Formula, Symmetry, Case, Theory, 50% thermal conductivity accumulation frequency [cm-1]
SrCd(SeO₃)₂, "R-3, rhombohedral", at 300 K, ML-r2SCAN+U, 39.6